Rough figures, taken from calculations and perturbed at random

| Compound | Symmetry | System | Functional | Result |
|---|---|---|---|---|
| HfO2 | P21/c, No. 14 | magnesium interstitial migration, monoclinic, doubly positive | approximate DFT (r2SCAN) | migration energy in the (-1 0 2) plane 3.36 eV |
| 4H-SiC | - | complex formed by silicon-site aluminum and silicon-site arsenic | approximate hybrid DFT (HSE06) | binding energy (positive = bound) for (Al_{Si}–As_{Si})^{×} formed from Al_{Si}′ + As_{Si}^{•} 0.26 eV |
| GaN | P63mc, No. 186 | tin interstitial migration, wurtzite, doubly positive | approximate DFT (r2SCAN) | migration energy in the (0 0 1) plane 1.36 eV |
| diamond cubic Si | - | complex formed by a substitutional gallium impurity and iron at an interstitial site | approximate hybrid DFT (HSE06) | binding energy (positive = bound) for (Ga_{Si}–Fe_{i})^{×} formed from Ga_{Si}′ + Fe_{i}^{•} 1.18 eV |